Rough figures, taken from calculations and perturbed at random.

For the V_Ga–Ca_Ga complex in β-Ga2O3 (C2/m) (remark: Ca_Ga–v_Ga(+3) can rearrange into a lower defect; the host may rearrange around Ca_Ga–v_Ga(+3); Ca_Ga–v_Ga can rearrange into a lower defect; v_Ga(+2) can rearrange into a lower defect; the host may rearrange around v_Ga(+2); v_Ga can rearrange into a lower defect), the approximate hybrid DFT (HSE06) binding energy Eb (Fermi level at the host's own trapped hole's level, > 0 is attractive) is 1.4 eV.
Within approximate PBE0, the binding energy Eb ((N_O–H_i)••••• from N_O•••• + H_i•, > 0 is attractive) for the H_i–N_O complex in tetragonal rutile SnO2 (remark: N_O–H_i(+5) may not be converged; the host may rearrange around N_O–H_i(+5); N_O(+4) may not be converged; the host may rearrange around N_O(+4)) comes to -1.14 eV.
Note that the approximate DFT (r2SCAN) binding energy Eb ((Ag_Zn–Sn_Zn)• from Ag_Zn′ + Sn_Zn••, > 0 is attractive) for the Sn_Zn–Ag_Zn complex in B4 ZnO is about 0.74 eV.
With the approximate hybrid DFT (HSE06) functional, the binding energy Eb ((Be_Ga–V_Ga)′′′ from Be_Ga′ + V_Ga′′, > 0 is attractive) for Be on Ga's site next to a vacancy of Ga in zinc-blende GaSb (F-43m) works out to -0.20 eV.
The approximate PBE0 value of the binding energy Eb ((Mg_Hf–Nb_Hf)′′ from Mg_Hf′′ + Nb_Hf×, > 0 is attractive) for the Nb_Hf–Mg_Hf complex in monoclinic HfO2 (P21/c) is -0.10 eV.
Checked the approximate DFT (r2SCAN) binding energy Eb ((Ge_La–Y_La)• from Ge_La• + Y_La×, > 0 is attractive) for the Y_La–Ge_La complex in hexagonal La2O3 and got about -0.05 eV.
For the Ta_Sn–F_O complex in tetragonal rutile SnO2, approximate hybrid DFT (HSE06) gives the binding energy Eb (Fermi level at the conduction band minimum, > 0 is attractive) as about -0.3 eV.
